Ba₃Cd₂Sc₂P₂O₅ (space group P2₁, monoclinic) | ML-r2SCAN | m_h 0.87 mₑ
C₁₆H₁₆CuF₄O₈ (space group P-1, triclinic) | ML-r²SCAN+rVV10 | m_h 22.1 mₑ
Mo₃HSF₂₃ (space group Cmmm, orthorhombic) | ML-r2SCAN | m_h 22.1 mₑ
VAsO₅ (space group P1, triclinic) | ML-r2SCAN | m_h 5.6 mₑ
NdPS₄ (space group C2/m, monoclinic) | ML-r²SCAN+rVV10 | m_h 1.63 mₑ
monoclinic double perovskite Sr₂InNbO₆ | ML-r2SCAN | m_h 3.6 mₑ
Tl3In2B5P6N4 (space group P-1), carriers: holes | ML-HSE06 with spin-orbit coupling where it matters, averaged at 300 K, over all directions | average hole effective mass (HSE06) 0.42 mₑ
Rb₆AgGeI₂Br₇ (space group P2/m, monoclinic) | ML-r²SCAN+rVV10 | m_h 5.5 mₑ
YCr₂O₆ (space group Cm, monoclinic) | ML-r2SCAN | m_h 8.3 mₑ
LaYO₃ (space group Pnma, orthorhombic) | ML-r2SCAN | m_h 2.10 mₑ
C₉H₁₀NO₁₂Pr (space group P-1, triclinic) | ML-r²SCAN+rVV10 | m_h 11.7 mₑ
Ag₂Cu₂WO₆ (space group Cc, monoclinic) | ML-r2SCAN | m_h 4.1 mₑ